Values estimated by a neural network:

When a (001)-oriented O14 Ru1 Si2 Sr8 surface (space group C2) (from the bulk band edges) is calculated with ML-hybrid DFT (HSE06), the IP is 3.57 eV. When a (001)-oriented Ag2 Ca2 O6 Se1 surface (space group C2/m) (from the bulk band edges) is calculated with ML-hybrid DFT (HSE06), the IP is 4.00 eV.